Throughout this document, values are a machine-learned model's estimates of what the named functional would produce, not calculations or measurements. Some random noise has been added.

For an interface holding Si impurities at 3.8e14 cm⁻² between Os(0001) and Al2O3(0001) (corundum structure) (remark: this method failed a lab check: a work of adhesion's change between two substrates), the relaxed work of separation (impurity left on the energetically preferred surface) at the ML-predicted r2SCAN+rVV10 level of theory is 1.9 J/m².
In the ML-predicted r2SCAN+rVV10 description of an interface holding 6.7 atoms of C per square nanometre between Sb(0001) and fluorite-type CoSi2(110) (remark: this method has passed no lab check, and failed one on pairs that react), the relaxed adhesion energy (work per area to split the interface, minimized over which surface keeps the impurity) is 0.4 J/m2.
Based on ML-predicted r2SCAN+rVV10, the work of adhesion (energy per area to part the interface into relaxed surfaces, leaving the impurity where the energy is lower) for Ru(0001) deposited over Cl at 13.1 atoms per nm² on GeO2(0001) (quartz structure) (remark: this method failed a lab check: a work of adhesion's change between two substrates) is estimated at 0.6 J/m2.
For the CuAu(101)-on-Ni2Si(210) (Co2Si structure) interface carrying 7.3 atoms of Cl per square nanometre (remark: this method has passed no lab check, and failed one on pairs that react), the relaxed interfacial work of separation expected from ML-predicted r2SCAN+rVV10 is about 0.66 J/m2.
Note that the ML-predicted r2SCAN+rVV10 relaxed work of separation for NiAl(110) on Si-ended 312 MAX-type Ti3SiC2(0001) with a sheet density of 4.5e14 H atoms per cm² between them (remark: this method has passed no lab check, and failed one on pairs that react) is about 2.3 J/m2.
